1. Hf3TaF4 (space group Pm-3m): ML-r²SCAN shear modulus μ 58 GPa
2. Sn3Rb6K3PS13 (space group P-1): ML-r²SCAN+rVV10 shear modulus μ 8.2 GPa